Provenance: each value below was estimated by a machine-learned model emulating the named method, and none was calculated or measured. Some random noise has been added.

The ML-r2SCAN+rVV10 film-substrate work of separation (including relaxation, with the impurity remaining on the surface where it is more stable) for a film of CuAu(101) on Ta2Si(112) with 0.82 ML of B at the interface (remark: this method has passed no lab check, and failed one on pairs that react) is about 2.54 J/m^2.
We report the ML-r2SCAN+rVV10 relaxed work of separation (cost per unit area of detaching the film, with the impurity on the more favourable face) for Cu(111)/RuO2(100) with a sheet density of 9.9e14 F atoms per cm² between film and substrate (remark: this method has passed no lab check, and failed one on pairs that react) as about 1.11 J/m^2.
Note that the ML-DFT-r2SCAN relaxed work of separation (cost per unit area of detaching the film, with the impurity on the more favourable face) for Co(0001) on Sr-terminated SrHfO3(101) with an amount of N equivalent to 0.25 ML where the two meet (remark: not checked against measurements) is about 1.1 J/m^2.
With the ML-r2SCAN+rVV10 functional, the film-substrate work of separation (including relaxation, with the impurity remaining on the surface where it is more stable) for Sn(100) on YF3(001) with 9.2 atoms/nm² of F where the two meet (remark: this method failed a lab check: a work of adhesion's change between two substrates) works out to 1.0 J/m^2.
